# Predictions of a model fitted to DFT for known or invented materials (not calculations)

When K2Tc7Fe4O20(OH)2 (P1) is calculated with ML-r²SCAN+U, the maximum local magnetic moment is 3.83 μ_B.
We ran ML-r2SCAN on CaTaF7 (P21/m) and found that its valence-band separation Ev1 − Ev2 is 0.004 eV.
We ran ML-r²SCAN+U on Ca2Mn4O10Si (C2/m) and found that its highest phonon frequency ω_max is 934 cm-1.
We ran ML-r²SCAN+rVV10 with HSE06 band edges on a film of ZnGeO3(0001) [R-3] on K3P(10-10) [P6_3/mmc] and found that its conduction band offset of ZnGeO3 with respect to K3P is 0.06 eV.
We ran ML-r2SCAN on PdScSi3Sr (Fmmm) and found that its real dielectric function ε1(633 nm) is 7.7.
We ran ML-r2SCAN on melilite-type Ba2MgO7Si2 (at a temperature of 300 K) and found that its isochoric volumetric heat capacity is 1.93 MJ/(m³ K).
We ran ML-r2SCAN on a neutral Zr vacancy in ZrCrP (Pnma) (Zr-rich) and found that its Δμ_tot is 0.90 μ_B.
When FePt(001) [P4/mmm] on an YScO3(100) [Pnma] substrate is calculated with ML-r²SCAN+rVV10, the interface dipole is 1.39 eV.